Estimates from a network trained on simulations (not simulated directly)

CoAsTe2 (P2) by ML-r2SCAN+rVV10 → volume 21.9 Å³/atom
LaPd2P3 (P6/mmm) by ML-r2SCAN → widest phonon gap 48 cm-1
Y2CrAlO6 (P2_1/c) by ML-r2SCAN+U → predicted least direct gap slope with log volume -2.28 eV
CaCo2Ni2B (P4/mmm) by ML-r2SCAN → states at Fermi level 0.511 per eV per atom